Machine-learning estimates, not calculations

With ML-predicted r²SCAN, we obtain for vacancy-assisted diffusion of substitutional C on Hf sites in polar orthorhombic hafnium oxide (-4 charge state) a migration barrier of 2.87 eV.